Machine-learning estimates, not calculations

crystal, symmetry, case, method, remark, result
zircon-type HfSiO4, -, one Mg atom in place of a host Hf atom directly beside one Ta atom in place of a host Hf atom, estimated HSE06, shallow levels aren't counted, -1/-2 thermodynamic level (from VBM) 5.51 eV
α-quartz SiO2, -, interstitial C beside Y substituting for Si, ML-HSE06, shallow levels aren't counted, transition level above valence band (-1/-3) 6.5 eV
wurtzite AlN, P63mc, "nearest-neighbor pair of a N_i interstitial and an extra, interstitial H atom", estimated HSE06, shallow levels aren't counted, position of the 0/-2 level above the VBM 4.27 eV
diamond-cubic Ge, Fd-3m, complex of Cr at an interstitial site and the Zn-on-Ge substitution at nearest-neighbour separation, estimated HSE06, shallow levels aren't counted, transition level above valence band (0/-1) 0.72 eV